Output of a DFT surrogate for possibly hypothetical materials (not simulated directly):

Task: estimate the ML-GGA-PBEsol result for the (103) surface of Pd2Al in I4/mmm.
Answer: surface energy per unit area 1.64 J/m^2

Task: estimate the ML-r2SCAN meta-GGA result for an AuGa2/GaP(001) Schottky contact.
Answer: interface energy 0.86 J/m^2